Neither calculated nor measured, every value below is a machine-learned model's estimate of what the named method would find. Some random noise has been added.

Property: relaxed interfacial work of separation; system: Pb (001) on N-terminated Ti$_{3}$AlN (001) with Cl at a coverage of 1.55 ML where the two meet (remark: this method has passed no lab check, and failed one on pairs that react); ML-predicted r2SCAN+rVV10 value: 1.0 J/m^2.
Note on PdCoO$_{2}$ (01$\bar{1}$2) covered first with Cl at a coverage of 0.17 ML and then with Os (0001) (remark: not checked against measurements): work of separation after relaxation with ML-predicted DFT-r2SCAN is about 0.19 J/m^2.
We report the ML-predicted r2SCAN+rVV10 relaxed interfacial work of separation for Na (110) on B-terminated ZrB$_{2}$ (0001) with 7.7e14 atoms/cm² of S where the two meet (remark: this method has passed no lab check, and failed one on pairs that react) as about 0.7 J/m^2.
The ML-predicted DFT-r2SCAN data give the interfacial work of separation for the TiN (001)/Zr-terminated SrZrO$_{3}$ (010) stack with B at an areal density of 12.6 nm^-2 between the layers (remark: not checked against measurements) as 1.2 J/m^2.
For Sb (0001)/B-terminated HfB$_{2}$ (0001) with N at a coverage of 3/4 ML between film and substrate (remark: this method has passed no lab check, and failed one on pairs that react), ML-predicted r2SCAN+rVV10 gives the impurity-modified work of separation as 0.55 J/m^2.
Here the relaxed work of separation for In (101) bonded to ScPO$_{4}$ (100) with Cl at a dose of 1.1e15 cm^-2 in between (remark: this method failed a lab check: a work of adhesion's change between two substrates) is given by ML-predicted r2SCAN+rVV10 as 0.4 J/m^2.
For Os (0001) bonded to ZrO2-terminated BaZrO$_{3}$ (001) with 5.7e14 atoms/cm² of Cl in between (remark: this method failed a lab check: a work of adhesion's change between two substrates), the interfacial work of separation (both surfaces relaxed, impurity retained by the one that binds it more strongly) expected from ML-predicted r2SCAN+rVV10 is about 0.58 J/m^2.
When Cd (0001) deposited over a sheet density of 1.1e15 B atoms per cm² on TiO2-terminated BaTiO$_{3}$ (001) (remark: not checked against measurements) is treated with ML-predicted DFT-r2SCAN, the work of separation is 1.22 J/m^2.
Entry for Ag (111)/α-cristobalite-structured SiO$_{2}$ (101) with 2.4 Cl atoms per square nanometre between film and substrate (remark: this method failed a lab check: a work of adhesion's change between two substrates): ML-predicted r2SCAN+rVV10 relaxed work of separation = 0.5 J/m^2.
For reference, the ML-predicted DFT-r2SCAN relaxed interfacial work of separation for a film of K (110) on WSi$_{2}$ (001) with Ti impurities at 1.1e15 cm⁻² at the interface (remark: not checked against measurements) is 0.6 J/m^2.
ML-predicted r2SCAN+rVV10 | a layer of Al (001) on a substrate of rutile-structured TiO$_{2}$ (110) with N at 13.6 atoms per nm² sandwiched between them (remark: this method failed a lab check: a work of adhesion's change between two substrates) | relaxed work of separation (cost per unit area of detaching the film, with the impurity on the more favourable face) | 1.82 J/m^2
The ML-predicted DFT-r2SCAN data give the interfacial work of separation (both surfaces relaxed, impurity retained by the one that binds it more strongly) for the Rh (001)/baddeleyite-structured HfO$_{2}$ ($\bar{1}$11) interface after the addition of a sheet density of 1.4e15 H atoms per cm² (remark: not checked against measurements) as 0.3 J/m^2.
The ML-predicted r2SCAN+rVV10 number for the relaxed work of separation of a layer of Au (111) on a substrate of corundum-structured Ga$_{2}$O$_{3}$ (11$\bar{2}$0) with N at a coverage of 0.91 ML sandwiched between them (remark: this method failed a lab check: a work of adhesion's change between two substrates) is 0.4 J/m^2.
The work of separation (relaxed separated slabs minus the joined interface, per unit area, with the impurity on its preferred side) obtained with ML-predicted r2SCAN+rVV10 for Rh (111) on VN (001) with 4.3 atoms of S per square nanometre trapped beneath the film (remark: this method has passed no lab check, and failed one on pairs that react) is 1.2 J/m^2.
